# Properties predicted by machine learning (not calculations)

When amorphous Ge<sub>0.25</sub>Si<sub>0.06</sub>Te<sub>0.12</sub>S<sub>0.57</sub> is calculated with ML-r2SCAN+D3 (remark: a learned potential made the glass), the formation energy E<sub>f</sub> is -0.3 eV/atom. We ran ML-r2SCAN meta-GGA on amorphous La<sub>0.6</sub>Hf<sub>0.21</sub>Sc<sub>0.19</sub>O<sub>1.605</sub> (remark: a learned potential made the glass) and found that its static relative permittivity is 24. We ran ML-HSE06 hybrid DFT on CoLa<sub>2</sub>SrO<sub>6</sub> (P-1) and found that its predicted energy band gap is 2.8 eV. We ran ML-r2SCAN with hybrid band edges on amorphous Si<sub>0.9</sub>Ga<sub>0.1</sub>O<sub>1.42</sub>N<sub>0.35</sub>/GaN (remark: a learned potential made the glass; this method failed a lab check) and found that its ΔE<sub>c</sub> (insulator relative to the semiconductor) is 3.2 eV. We ran ML-r2SCAN meta-GGA on Ni<sub>2</sub>Ca<sub>3</sub>F<sub>2</sub>O<sub>12</sub> (P1) and found that its formation energy per atom is -1.6 eV/atom. When 1L-ZrS<sub>3</sub>/Ag(100) is calculated with ML-r2SCAN+rVV10, the energy per unit area to separate the interface into unrelaxed slabs is 0.8 J/m^2. We ran ML-HSE06+SOC on the Zn<sub>0.625</sub>Cd<sub>0.375</sub>S<sub>0.375</sub>Te<sub>0.625</sub>/Hg<sub>0.1875</sub>Zn<sub>0.8125</sub>Se<sub>0.875</sub>Te<sub>0.125</sub> interface, (110) orientation, at the in-plane lattice constant of InP (remark: this method failed a lab check) and found that its band offset VBM(first layer) − VBM(second layer) is 0.3 eV. We ran ML-r2SCAN on a learned potential's paths on Ag diffusion via vacancies in CdAg<sub>2</sub>SiTe<sub>2</sub>S<sub>2</sub> (C2) (ion charge: 1, path: the easiest) and found that its migration energy barrier is 0.4 eV. We ran ML-r2SCAN meta-GGA on In<sub>4</sub>CoMg (I4/mcm) and found that its predicted energy band gap is 0.0 eV. When Ba<sub>4</sub>Ni<sub>3</sub>VP<sub>8</sub>O<sub>28</sub> (P1) is calculated with ML-r2SCAN+U, the modulus of elasticity in shear is 35 GPa. When VCoSi on GaN(0001) is calculated with ML-r2SCAN meta-GGA, the interface energy E<sub>int</sub> is 2.5 J/m^2. When TaVGe2 (Pnnm) is calculated with ML-r2SCAN meta-GGA, the intrinsic resistivity at 300 K is 79 μΩ-cm. We ran ML-r2SCAN meta-GGA on a (01-18)-oriented surface of ordered CdSe<sub>0.5</sub>S<sub>0.5</sub> (R3m) and found that its surface formation energy is 0.4 J/m^2. When a two-layer YSiI slab is calculated with ML-r2SCAN+rVV10 (remark: this method failed a lab check), the work of adhesion is 0.27 J/m^2. When C<sub>18</sub>H<sub>15</sub>ClF<sub>3</sub>NO (P1) is calculated with ML-r2SCAN+rVV10, the predicted energy band gap is 3.5 eV. When 1L-arsenene/Fe(110) is calculated with ML-r2SCAN+rVV10 with HSE06 band edges (remark: this method failed a lab check), the φ<sub>Bn</sub> is 0.8 eV.